| formula | space group | method | remark | result |
|---|---|---|---|---|
| monoclinic Te2O5(10-1)/tetragonal AlInP2(100) [zincblende (110)] heterojunction | - | ML-r2SCAN+rVV10 with HSE06 band edges | - | valence-band offset (Te2O5 minus AlInP2) -2.06 eV |
| In5As3S3 | No. 25 | an ML model of an optimally tuned hybrid with spin-orbit coupling | - | estimated bandgap 1.28 eV |
| amorphous Ge27S12Te39Se22 | - | ML-r2SCAN | a learned potential made the glass | zero-frequency dielectric constant 14.8 |
| non-crystalline S49Te28Si10As7Sb6 | - | an ML model of a learned potential | - | density 3.60 g/cc |